Cd0.375Hg0.625Te–magnesium telluride heterointerface grown on CdTe(001) by ML-HSE06 + SOC (remark: this method failed a lab check) → conduction-band offset (MgTe minus Hg0.625Cd0.375Te) 1.72 eV
germanium–In0.125Al0.5Ga0.375As heterointerface grown on GaAs(001) by ML-HSE06 + SOC (remark: this method failed a lab check) → conduction-band offset (In0.125Al0.5Ga0.375As minus Ge) 0.25 eV
In0.625Al0.375As0.625Sb0.375–In0.3125Al0.6875As0.75Sb0.25 heterointerface grown on InAs(110) by ML-HSE06 + SOC (remark: this method failed a lab check) → conduction-band offset (In0.3125Al0.6875As0.75Sb0.25 minus In0.625Al0.375As0.625Sb0.375) 0.13 eV
aluminum arsenide–In0.375Al0.0625Ga0.5625As0.125P0.875 heterointerface grown on GaAs(001) by ML-HSE06 + SOC (remark: this method failed a lab check) → conduction-band offset (In0.375Al0.0625Ga0.5625As0.125P0.875 minus AlAs) 0.11 eV
Ga0.875In0.125As–Al0.3125In0.6875P heterointerface grown on GaSb(001) by ML-HSE06 + SOC (remark: this method failed a lab check) → conduction-band offset (In0.6875Al0.3125P minus In0.125Ga0.875As) 0.67 eV
Ga0.6875Al0.3125As–In0.75Al0.25As0.875Sb0.125 heterointerface grown on InAs0.5625Sb0.4375(001) by ML-HSE06 + SOC (remark: this method failed a lab check) → conduction-band offset (In0.75Al0.25As0.875Sb0.125 minus Al0.3125Ga0.6875As) -0.03 eV
In0.25Ga0.75Sb/In0.75Ga0.25Sb on Hg0.3125Mg0.6875Te(001) by ML-HSE06 + SOC (remark: this method failed a lab check) → conduction-band offset (In0.75Ga0.25Sb minus In0.25Ga0.75Sb) -0.01 eV
Ga0.875Al0.125N–In0.0625Al0.8125Ga0.125N heterointerface grown on Al0.1875Ga0.8125N(10−10) by ML-HSE06 + SOC (remark: this method failed a lab check) → conduction-band offset (In0.0625Al0.8125Ga0.125N minus Al0.125Ga0.875N) 0.52 eV
In0.125Al0.875As0.25Sb0.75–Al0.875Ga0.125As0.4375Sb0.5625 heterointerface grown on InP(001) by ML-HSE06 + SOC (remark: this method failed a lab check) → conduction-band offset (Al0.875Ga0.125As0.4375Sb0.5625 minus In0.125Al0.875As0.25Sb0.75) 0.04 eV
Ga0.625Al0.375N–In0.0625Al0.375Ga0.5625N heterointerface grown on InAs(10−10) by ML-HSE06 + SOC (remark: this method failed a lab check) → conduction-band offset (In0.0625Al0.375Ga0.5625N minus Al0.375Ga0.625N) -0.03 eV
silicon–gallium arsenide heterointerface grown on Ge(110) by ML-HSE06 + SOC (remark: this method failed a lab check) → conduction-band offset (GaAs minus Si) 0.39 eV
Ge0.25Si0.75–Ge0.3125Si0.6875 heterointerface grown on Si0.75Ge0.25(001) by ML-HSE06 + SOC (remark: this method failed a lab check) → conduction-band offset (Si0.6875Ge0.3125 minus Si0.75Ge0.25) 0.05 eV